Please note that all values here are machine-learned estimates of the indicated method's results, not actual calculations or measurements. Some random noise has been added.

We report the surrogate hybrid DFT (HSE06) complex binding energy (neutral pair from neutral constituents, positive if bound) for the Hf–Bi complex (Hf_i–Bi_Ge) in zincblende Si0.5Ge0.5 (alloy with ordered site occupancy) as 0.44 eV.
The value we adopt for the surrogate DFT (r2SCAN) relaxed separation work (lower of the values for leaving the impurity on the film or on the substrate) of the Ag(001)/fluorite-structured CaF<sub>2</sub>(111) boundary decorated with 10.1 atoms/nm² of boron (remark: not checked against measurements) is 0.4 J m⁻².
We consider Au on Ge's site next to Be on Ge's site in diamond-cubic Ge (Fd-3m), for which the surrogate hybrid DFT (HSE06) binding energy (positive if they attract) (between neutral defects) is 0.6 eV.
The surrogate DFT (r2SCAN) value of the dopant segregation energy (positive if the dopant prefers the semiconductor interior to every interface site) for interstitial oxygen sitting between the ZrZn film and the Ge(110) surface (remark: an idealized interface) is -3.35 eV.
If surrogate DFT (r2SCAN) is used for CuAu(101) in contact with rock salt-structured NaF(001) across an interface containing a sheet density of 8.0e14 fluorine atoms per cm² (remark: not checked against measurements), the resulting relaxed work of separation (impurity left on the energetically preferred surface) is 0.07 J m⁻².
The entry for Be(0001)/rock salt-structured KBr(110) with 7.7 atoms of oxygen per square nanometre between film and substrate (remark: not checked against measurements) records the surrogate DFT (r2SCAN) relaxed separation energy per unit area as 0.23 J m⁻².
The surrogate DFT (r2SCAN) prediction for the dopant segregation energy of carbon on a host lattice site at the boundary between Ge(001) and a film of Gd<sub>3</sub>Si<sub>5</sub> (AlB2 type with ordered vacancies) (remark: an idealized interface) is -2.4 eV.
The entry for Hf<sub>0.9</sub>Si<sub>0.1</sub>O<sub>1.45</sub>N<sub>0.36</sub> on SiGe(001) with one tantalum atom in an interstitial position at the interface (remark: an idealized interface; a learned potential made the glass) records the surrogate DFT (r2SCAN) interface segregation energy (lowest-energy interface site minus semiconductor bulk site) as -3.56 eV.
Note that the surrogate hybrid DFT (HSE06) stepwise interstitial binding energy for a monovacancy with four Si substituted in its first shell in diamond-cubic germanium with an interstitial ruthenium atom attached (remark: all defects neutral) is 5.1 eV.
The segregation energy per atom (most stable interface position minus a position inside the semiconductor) for substitutional gallium at the Ge(001) face beneath a layer of Ca<sub>5</sub>Si<sub>3</sub> (remark: an idealized interface), according to surrogate DFT (r2SCAN), is about -1.0 eV.
As for the silver interstitial in the interfacial region of Ti<sub>0.6</sub>Zn<sub>0.4</sub>O<sub>1.6</sub>/SiGe(001) (remark: an idealized interface; a learned potential made the glass), the segregation energy (best interface site versus semiconductor bulk, negative values favour pile-up) with surrogate DFT (r2SCAN) comes out at -1.7 eV.
Evaluating the binding energy (positive if they attract) (between neutral defects) for a substitutional Au impurity at the Si site paired with a substitutional Ru impurity at the Ge site in zinc-blende SiGe (F4̄3m, cubic, chemically ordered alloy) with surrogate hybrid DFT (HSE06) gives 0.19 eV.
In the case of one ruthenium atom in an interstitial position attached to the CV cluster in diamond-cubic Ge (Fd-3m), the trapping energy (energy released when the neutral cluster binds one more neutral interstitial) from surrogate hybrid DFT (HSE06) is 4.56 eV.
For the pairing energy (neutral pair from neutral constituents, energy cost of separating the pair) of the Ga(Si)-Nb(Si) associate in Si-I, surrogate hybrid DFT (HSE06) yields 1.0 eV.
Turning to an aluminum–lithium defect pair (Al_i–Li_i) in HZO (HfZrO4) (Pc, no. 7, alloy in an ordered configuration), the surrogate hybrid DFT (HSE06) Eb (neutral pair from neutral constituents, positive = bound) amounts to -0.1 eV.
This section concerns a single tantalum interstitial added to a vacancy with four Sn on neighbouring lattice sites in diamond-cubic Ge (Fd-3m) (remark: all defects neutral), whose interstitial trapping energy in surrogate hybrid DFT (HSE06) is 1.9 eV.
